Bi3LaTe6 (P21/m), (10-2) surface
functional: ML-r2SCAN+D4
ionization potential: 5.01 eV

trigonal Na3ReO5 (P3121)
functional: ML-r2SCAN
static εr: 8.4

monoclinic RhSnBr5 (P21)
functional: ML-r2SCAN
r2SCAN-calculated ε_inf: 4.78

orthorhombic LaCr3O6 (Cmcm)
functional: ML-HSE06
electronic contribution to the dielectric constant: 4.38

monoclinic SiC6As2H18Cl4(1 0 0) (P21/c)
functional: ML-r2SCAN+rVV10
surface energy σ: 0.11 J m⁻²

monoclinic SiCH2Cl3 (P21/c)
functional: ML-r2SCAN+rVV10
predicted band-gap energy: 6.10 eV

monoclinic Ba3Y2MoO9 (C2/c)
functional: ML-r2SCAN
elastic shear modulus: 63 GPa

C4H12N2S2Zn (Fmmm), interstitial N
functional: ML-r2SCAN with HSE06 band edges
remark: further charges may be stable
charge-state transition level (1+/0) referenced to the VBM: 1.04 eV

KMgI3 (Pnma), (011) surface
functional: ML-r2SCAN+rVV10
ionization potential: 6.12 eV

BeF2(10-10) [P3121]/InSe(0001) [P63/mmc] junction
functional: ML-r2SCAN+rVV10
remark: this method failed a lab check
work of separation: 0.23 J m⁻²

tetragonal PdNi6Cd(1 1 4) (I4/mmm)
functional: ML-r2SCAN
surface energy σ: 1.62 J m⁻²

rhombohedral Li2Ca8O9 (R-3m), temperature: 300
functional: ML-r2SCAN
lattice contribution to the thermal conductivity at 300 K (directional average, single isotope per element, r2SCAN + BTE): 7.5 W/m·K